Properties predicted by machine learning for known or invented materials

## monoclinic ScZn₁₁Pd intermetallic in C2/m
ML-r²SCAN results
intensity reflection coefficient at 650 nm: 61 %

## rhombohedral Sc₃NiZn₈ intermetallic in R3m
ML-r²SCAN results
intensity reflection coefficient at 650 nm: 59 %

## trigonal Sr₃Ir₃Ga intermetallic in P312
ML-r²SCAN results
intensity reflection coefficient at 650 nm: 45 %

## orthorhombic BaNiBi₃ intermetallic in Pmn2₁
ML-r2SCAN+rVV10 results
intensity reflection coefficient at 650 nm: 55 %